Machine-learning estimates, not calculations

When Y on Hf's site next to interstitial O in monoclinic HfO2 (space group P21/c) is calculated with ML-HSE06, the binding energy (positive if they attract) (Y_Hf(-1) + O_i(-2) → Y_Hf–O_i(-3)) is -0.07 eV.